Machine-learning estimates, not calculations

At the ML-r2SCAN level, the -2 state of Te_O with a neighbouring V_O in HfO2 (polar orthorhombic) shows an energy barrier for diffusion (excluding formation) of 3.4 eV.
According to ML-HSE06, the I interstitial [-1] in ZrO2 (monoclinic) has a long-range migration barrier of 1.66 eV.
At the surrogate HSE06 level, B on the Al site next to Sb replacing an Al atom in wurtzite AlN (P63mc) shows a binding energy (positive if they attract) (Fermi level at the conduction band's bottom) of 0.96 eV.
At the estimated HSE06 level, Li substituting for Al adjacent to interstitial H in α-Al2O3 shows a binding energy (positive if they attract) (Li_Al(-2) + H_i(+1) → Li_Al–H_i(-1)) of 1.7 eV.
At the surrogate HSE06 level, the first-neighbour pair formed by a single K atom replacing C and Al at a site normally held by C in C (Fd-3m) shows a pair binding energy (Al_C(+1) + K_C(+2) → Al_C–K_C(+3)) of 4.65 eV.
At the ML-predicted r2SCAN level, Ru_N with a neighbouring V_N in TaN (WC-type) shows a hopping barrier for long-range diffusion of 4.91 eV.
At the ML-HSE06 level, Na on the Ga site next to a Cr interstitial in wurtzite GaN (remark: shallow levels aren't counted) shows a +1/0 charge-state transition energy above the VBM of 1.34 eV.
At the estimated HSE06 level, Cl at a site normally held by C paired with a single Bi atom replacing C at nearest-neighbour distance in 4H-SiC (P63mc) (remark: shallow levels aren't counted) shows a transition level above valence band (+3/+2) of 1.35 eV.